Estimated by a model fitted to DFT

Pnnm Pd2B(101) on Pnma Ru4Si3(010) by ML-estimated r2SCAN+rVV10 → work of separation 3.65 J m-2
CdUO₄(010)/KCl(100) interface by ML-estimated r2SCAN+rVV10 → work of separation 0.31 J m-2
hexagonal Co(0001)/Co₂B(101) interface by ML-estimated r2SCAN+rVV10 → work of separation 4.07 J m-2
Zr₃AlN(021)/Zn₂V₂O₇(110) interface by ML-estimated r2SCAN+rVV10 (remark: this method failed a lab check: work of separation) → work of separation 3.26 J m-2
Fe₃O₄(100)/TlInSe₂(211) interface by ML-estimated r2SCAN+rVV10 (remark: this method failed a lab check: work of separation) → work of separation 0.63 J m-2
Fm-3m Pt(111) on I4/mcm Ta2Si(101) by ML-estimated r2SCAN+rVV10 → work of separation 5.59 J m-2
Co₂MnSi(110)/PtSn(101̄1) interface by ML-estimated r2SCAN+rVV10 → work of separation 2.89 J m-2
I4/mmm Tb2O2Te(103) on Pm-3m RbAu(110) by ML-estimated r2SCAN+rVV10 → work of separation 0.63 J m-2